ML-r²SCAN predicts that Ba2Zn6PdRh2S6 [P4/mmm] has an estimated band gap of 0.0 eV.
ML-r2SCAN with HSE06 band edges predicts that the Ca$_3$Au/AlGaSb$_2$ (110) contact (remark: this method failed a lab check) has an electron barrier of 0.2 eV.
an ML model of a dielectric-dependent hybrid + spin-orbit coupling gives the Ba$_{0.5}$Sr$_{0.5}$Ti$_{0.5}$Ge$_{0.5}$O$_3$/SrSnO$_3$ heterojunction (substrate: K$_{0.5}$Ag$_{0.5}$TaO$_3$(001)) (remark: this method failed a lab check) a hole barrier from the first layer into the second of 0.9 eV.
ML-r²SCAN gives amorphous Si51Sr49 oxynitride with 33% N (remark: a learned potential made the glass) a formation energy of -2.5 eV/atom.
ML-r²SCAN predicts that amorphous Al63Ta27Si10 oxide (remark: a learned potential made the glass) has a formation energy of -3.0 eV/atom.
ML-r2SCAN+U gives Mg$_2$Ni$_3$O$_5$ (magnesium nickel oxide) [#71] an estimated band gap of 3.7 eV.
ML-r2SCAN with HSE06's shift gives amorphous Ta$_{0.71}$Zr$_{0.17}$Al$_{0.12}$O$_{2.295}$ (remark: a learned potential made the glass; this method failed a lab check) an estimated Tauc gap of 4.7 eV.
ML-r2SCAN+rVV10 predicts that amorphous In66B34 oxide (remark: a learned potential made the glass) has a Young's modulus of 94 GPa.
ML-r²SCAN predicts that an amorphous SiO$_2$/HfO$_2$ gate stack with 50% Mo–50% P oxide dipole layer (remark: a learned potential made the glass; this method failed a lab check; the HfO2 is largely crystalline) has a threshold shift of -0.36 V.
ML-r2SCAN+rVV10 gives Ba$_8$Pd$_3$As (barium palladium arsenide) [#115] a formation energy of -0.5 eV per atom.
ML-r2SCAN+rVV10 predicts that a pair of Mn_Se and Se_Mn antisite defects in MnSe (manganese selenide) [#194] (charge: 0) has an energy to exchange two nearby atoms of 8.2 eV.
ML-r²SCAN gives intermetallic Sc$_5$Nb$_3$GaCu$_{13}$ [#7] a plasma frequency of 2.3 eV.
ML-r2SCAN+rVV10 with HSE06 band edges predicts that Ta(110) on Sr-ended SrHfO3(101) (orthorhombic perovskite structure) has an electron barrier of 1.2 eV.
ML-r²SCAN predicts that Ag16AsP7Cl8O24 [C222] has a static dielectric constant of 10.
ML-r²SCAN predicts that the intermetallic Zr$_2$Ti$_3$Al(10$\bar{1}$1) surface [#190] has a work function of 3.7 eV.
ML-r2SCAN+rVV10 with HSE06 band edges predicts that Na$_2$Te (110) (Fm$\bar{3}$m) deposited on BaMgF$_4$ (010) (Cmc2$_1$) has a valence offset (film less substrate) of 5.4 eV.
ML-r2SCAN+rVV10 gives the V$_{\mathrm{As}}$ (q = 0) defect in Eu$_3$SnGeAs$_4$ [#181] (As-rich regime) a formation energy of 1.7 eV.
ML-r2SCAN+rVV10 gives BiSbTe2Se2 [Cm] a formation energy of -0.2 eV per atom.
ML-r²SCAN predicts that the CuGa$_2$/H-terminated diamond (001) contact has an interface energy of 0.9 J/m².
ML-r²SCAN gives a neutral Ti vacancy in Hf3TiRu2 [P4/mmm] (Ti-rich) a formation energy of 1.8 eV.
ML-r2SCAN+rVV10 gives amorphous Ba$_{0.35}$Ge$_{0.06}$Se$_{0.59}$ (remark: a learned potential made the glass) a formation energy of -1.4 eV/atom.
ML-r²SCAN predicts that LiOsO$_4$ (lithium osmium oxide) [#165] has a shear modulus of 25 GPa.
ML-HSE06 predicts that interstitial As in AlSbAs2 [Pnma] (remark: further charges may be stable) has a transition level above valence band (0/-1) of 0.6 eV.
ML-r2SCAN+rVV10 gives BaSr$_2$MnZnPd$_5$ [#67] an estimated band gap of 0.0 eV.
ML-HSE06 predicts that AlF$_2$ (aluminum fluoride) [#15] has an estimated band gap of 3.1 eV.
ML-RPBE gives the (021) surface of CoSnIr4W2 [Cm] an adsorption energy of OH by RPBE of -0.4 eV.
ML-HSE06 + spin-orbit coupling gives the Zn$_{0.25}$Cd$_{0.75}$Se/ZnSe$_{0.5}$Te$_{0.5}$ heterojunction (substrate: InP(001)) (remark: this method failed a lab check) a hole barrier from the first layer into the second of -0.5 eV.
ML-HSE06 gives thiospinel NiRh$_2$S$_4$ an estimated band gap of 0.1 eV.
ML-r²SCAN predicts that K$_2$NaLuP$_2$ (potassium sodium lutetium phosphide) [#72] (temperature: 300) has a mean lattice thermal conductivity with one isotope of each element at 300 K by the Boltzmann equation in r2SCAN of 1.8 W/(m K).
ML-r2SCAN+rVV10 predicts that Sr2AuTe [R-3m] has a plasma frequency of 2.8 eV.
ML-r2SCAN with HSE06 band edges predicts that the Si$_{\mathrm{i}}$ defect in RbKSiO$_3$ [#40] (growth conditions most conducive to defect formation) (remark: further charges may be stable) has a formation energy with Fermi level in mid gap of 4.0 eV.
an ML model of the study of adsorption in HSE06 (starting from r2SCAN's structures) predicts that the (100) surface of Cu3O2(BO3) [P21/c] has an adsorption energy of F by HSE06 of 1.1 eV.